# Output of a DFT surrogate for materials that may not exist (not calculations)

Nb2O5 (No. 59) by ML-HSE06 -> predicted smallest valence-to-conduction band separation at the same k-point 4.14 eV
Na4MgF6 (No. 167) by ML-r²SCAN -> predicted smallest valence-to-conduction band separation at the same k-point 7.33 eV